Formula & Symmetry & Functional & Shear modulus G [GPa] \\
\hline
TlMo$_{3}$O$_{2}$Al$_{2}$ & P$\bar{4}$2m, no. 111 & ML-PBEsol & 44.9 \\